Estimates, from a fitted model

Columns: ML-estimated volume per atom [Å³/atom]; ML-estimated temperature of fusion [K]
CaDy2ZnO5: 12.88, 2100
H5KSn: 15.65, 420
C4FeO4Rb2: 17.84, 950
GdNbRh3: 16.65, 1800
AlFH6O2Sr7: 18.94, 1300
InNa5Se4: 26.2, 1200
CuZnV2S7: 19.66, 1100
Ba6Cr2Li2O17Pt2: 14.31, 1500
CuNiO2: 9.90, 1700
FeLa2S5Sr: 23.1, 1700
KSrC4O11: 13.82, 710
Br4F3GeO2: 21.6, 360
CuC6Br3ClO2: 19.34, 580
ordered RbSr0.5Ca0.5PO4: 14.61, 1600
GdSi2Pd2: 16.97, 1900
K3La3Ru5Sn4Tl: 25.9, 1300